A fitted model's guesses for known or invented materials (not simulated directly)

Task: estimate the ML-r2SCAN+rVV10 on a learned potential's paths result for Be migration by the interstitial mechanism in Li2Be4SiP2 [I4/mmm] (charge: 1, path: the easiest).
Answer: migration barrier Em 0.4 eV

Task: estimate the ML-r2SCAN on a learned potential's paths result for O migration by the vacancy mechanism in PbZrO4 [I41/a] (charge: 2, path: the easiest).
Answer: migration barrier Em 0.5 eV

Task: estimate the ML-r2SCAN+U on a learned potential's paths result for O migration by the vacancy mechanism in Ni2MnO4 [I41/acd] (charge: -2, path: the easiest).
Answer: migration barrier Em 1.2 eV

Q: What does ML-r2SCAN on a learned potential's paths give for interstitial S diffusion in trigonal W2S [P-3m1] (path: the easiest)?
A: The migration barrier Em is 1.2 eV.

Q: What does ML-r2SCAN on a learned potential's paths give for O diffusion via vacancies in orthorhombic NiZn3Hf2O8 [Imma] (ion charge: -2, path: the easiest)?
A: The migration barrier Em is 1.0 eV.

Task: estimate the ML-r2SCAN on a learned potential's paths result for Ni migration by the vacancy mechanism in Nd3NiGaSe7 [P63] (charge: 2, path: the easiest).
Answer: migration barrier Em 0.9 eV

Q: What does ML-r2SCAN on a learned potential's paths give for interstitial Cu diffusion in cubic VCu [Pm-3m] (path: the easiest)?
A: The migration barrier Em is 0.0 eV.

Q: What does ML-r2SCAN on a learned potential's paths give for O diffusion via vacancies in triclinic C14H18N2O [P-1] (ion charge: -2, path: the easiest)?
A: The migration barrier Em is 1.3 eV.